Values estimated by a neural network for real and hypothetical materials (not first-principles results):

trigonal Sc4Nb15N26 (P-3m1, #164) / ML-DFT (r2SCAN) / shear modulus: 153 GPa